Surrogate-model predictions

## amorphous SiBON (25.8 at.% Si, 10.5 at.% B, 56 at.% O and 7.6 at.% N)
ML-r²SCAN results
remark: a learned potential made the glass
DC dielectric constant: 4.00

## β-Al1.5In0.5O3/β-Al0.5In0.25Ga1.25O3 on β-Ga2O3(010)
an ML model of a dielectric-dependent hybrid+SOC results
remark: this method failed a lab check
conduction band offset (second layer relative to the first layer): -0.58 eV

## RuWV4 [Cmmm], paired W-on-Ru and Ru-on-W antisites, charge: 0
ML-r²SCAN results
ΔE for site exchange of a nearby atom pair: -0.05 eV

## RuCdRbCl6 [C2]
ML-r2SCAN+rVV10 results
conduction-band effective mass: 19.4 m_0

## HfSc2K3Te6 [C2/m]
ML-r2SCAN+rVV10 results
bulk modulus K: 36.3 GPa

## Pnnm NiSb2(110) on P-4m2 Ga2AsP(100) [zincblende (110)]
ML-r2SCAN+rVV10 results
remark: this method failed a lab check
work of separation: 1.08 J m⁻²

## PaCF [R-3m]
ML-r²SCAN results
shear modulus μ: 72 GPa

## 1L ZrS2 in contact with ZrC(100)
ML-r2SCAN+rVV10 with HSE06 band edges results
remark: this method failed a lab check
electron Schottky barrier: 0.27 eV

## Mo(110) bonded to Si-terminated V3Si(111)
ML-r2SCAN+rVV10 results
remark: this method failed a lab check
work of separation: 4.55 J m⁻²

## Ba4OSe3 [I4/mmm]
ML-r2SCAN+rVV10 results
E_f: -2.43 eV atom⁻¹

## MgSiO3 [Pm-3m]
ML-r²SCAN results
conduction-band effective mass: 0.37 m_0

## Ti6O(10-10)/rhombohedral Al2O3(0001) interface
ML-r2SCAN+rVV10 results
remark: this method failed a lab check
work of separation: 2.66 J m⁻²

## CdNi/a-HfSiO4 interface
ML-r²SCAN results
remark: a learned potential made the glass; this method failed a lab check
effective workfunction Φ_eff: 4.03 eV

## amorphous aluminum magnesium titanium oxide (Mg/(Al+Mg+Ti) = 0.41, Ti/(Al+Mg+Ti) = 0.11)
ML-HSE06 results
remark: a learned potential made the glass
estimated electronic gap counting tail states: 4.63 eV

## TiAl(101) bonded to KBr(001)
ML-r2SCAN+rVV10 results
remark: this method failed a lab check
work of separation: 0.38 J m⁻²

## Fe2Ti3 [P4/mmm]
ML-r²SCAN results
E_f: -0.18 eV atom⁻¹

## Al2Ga2Co7Si [Immm]
ML-r²SCAN results
shear modulus μ: 108 GPa

## ScCu2O4 [C2/c], neutral O vacancy (V_O), O-rich chemical potentials
ML-r²SCAN results
ΔE_f: 2.26 eV

## Y4Te3Se3 [Cm]
ML-optB86b-vdW results
E_f: -1.70 eV atom⁻¹

## ScAgCaTe3 [P21/m]
ML-r2SCAN+rVV10 results
hole effective mass m_p*: 0.45 m_0

## ZrNaCsSe3 [C2/c]
ML-r2SCAN+rVV10 results
E_f: -1.55 eV atom⁻¹

## AlHf2N [P63/mmc]
ML-r2SCAN+rVV10, quasi-harmonic to first order results
direction-averaged linear expansion coefficient α_L(300 K) computed with the r2SCAN functional: 7.0 10⁻⁶/K

## In3Si3Ag3Te8Se4 [I-4]
ML-r²SCAN results
ε_∞ (r2SCAN): 8.3

## NbAu3Te4 [P-43m], Au self-interstitial (Au_i)
ML-HSE06 results
remark: further charges may be stable
(0/-1) acceptor level above the valence band: 1.18 eV